# Surrogate-model predictions for possibly hypothetical materials (not simulated directly)

formula  functional  remark  electron injection barrier [eV]
cubic Sc3InN(110)/orthorhombic GeAsSe(001) interface  ML-r2SCAN+rVV10 with HSE06 band edges  this method failed a lab check  1.29